This document contains no calculations or measurements, only machine-learned estimates of what each named method would give. Some random noise has been added.

Note on CuZn(110) in contact with wurtzite-type GaN(10-10) across an interface containing Cl impurities at 1.3e15 cm⁻² (remark: not checked against measurements): relaxed interfacial work of separation with ML-r2SCAN is about 1.0 J/m².
The segregation energy (negative when the best interface site is more stable than a site inside the semiconductor) that ML-r2SCAN assigns to the Mn interstitial where LaGa2 meets Si(110) (remark: an idealized interface) is -1.89 eV.
Next is interstitial N at the boundary between Si(111) and a film of W5Si3 (remark: an idealized interface), where ML-r2SCAN puts the segregation energy per atom (most stable interface position minus a position inside the semiconductor) at -1.0 eV.
For In(101) deposited over an amount of Cl equivalent to 1.22 ML on Al-ended γ-LiAlO2-type LiAlO2(101) (remark: not checked against measurements), we find the ML-r2SCAN relaxed adhesion energy (work per area to split the interface, minimized over which surface keeps the impurity) to be about 0.8 J/m².
Note on Ti on the Hf sublattice and interstitial Al side by side in polar orthorhombic HfO2 (remark: all defects neutral): pairwise binding energy with ML-HSE06 is 2.0 eV.
Based on ML-HSE06, the binding energy (neutral pair relative to its separate neutral parts, positive if bound) for the 1NN complex of a single Pd interstitial with the vanadium interstitial in InP is estimated at 1.02 eV.
Our ML-HSE06 estimate of the pairwise binding energy for germanium containing Se on a host lattice site and an interstitial Al atom as nearest neighbours (remark: all defects neutral) is 2.2 eV.
The predicted interface segregation energy for the Ti3Rh5/SiGe(110) interface with an interstitial F atom (remark: an idealized interface), using ML-r2SCAN, is about -1.4 eV.
Density functional theory with ML-HSE06 puts the neutral complex binding energy for an extra F atom between lattice sites adjacent to Pt on the Si sublattice in SiGe at 0.80 eV.
The ML-r2SCAN+rVV10 data give the interfacial work of separation for the Al(111)/HfO2(101) (tetragonal zirconia structure) boundary decorated with O at 11.1 atoms per nm² (remark: this method failed a lab check: a work of adhesion's change between two substrates) as 1.84 J/m2.
For the defect binding energy (pair and separate parts all uncharged, positive means bound) of substitutional Te on the O site with B substituting for In as its nearest neighbour in InGaZnO4 (P2/m), ML-HSE06 yields 1.6 eV.
